Crystal, Theory, Remark, Work of adhesion [J/m²]
bilayer TiOBr, ML-r²SCAN+rVV10, this method failed a lab check, 0.232
stack of two TaCo2Te2 monolayers, ML-r²SCAN+rVV10, this method failed a lab check, 0.378
stack of two HfGeTe4 monolayers, ML-r²SCAN+rVV10, this method failed a lab check, 0.345
bilayer TaCl4, ML-r²SCAN+rVV10, this method failed a lab check, 0.208
bilayer Na2MnSe2O6(H2O)2, ML-r²SCAN+rVV10, this method failed a lab check, 0.406
stack of two SiP2Se6 monolayers, ML-r²SCAN+rVV10, this method failed a lab check, 0.267
stack of two VAgP2S6 monolayers, ML-r²SCAN+rVV10, this method failed a lab check, 0.249
stack of two LaTe2I2 monolayers, ML-r²SCAN+rVV10, this method failed a lab check, 0.232
stack of two AgC6N6H4O2 monolayers, ML-r²SCAN+rVV10, this method failed a lab check, 0.257
stack of two CuTe2Cl monolayers, ML-r²SCAN+rVV10, this method failed a lab check, 0.329
BL P2S3 (SG #2), ML-r²SCAN+rVV10, this method failed a lab check, 0.231
stack of two TiScTe monolayers, ML-r²SCAN+rVV10, this method failed a lab check, 0.419
stack of two CaPSe3 monolayers, ML-r²SCAN+rVV10, this method failed a lab check, 0.215
bilayer Pb2Bi2S5, ML-r²SCAN+rVV10, this method failed a lab check, 0.286
stack of two LuBr(OH)2 monolayers, ML-r²SCAN+rVV10, this method failed a lab check, 0.747
stack of two Mg2Ga2Se5 monolayers, ML-r²SCAN+rVV10, this method failed a lab check, 0.250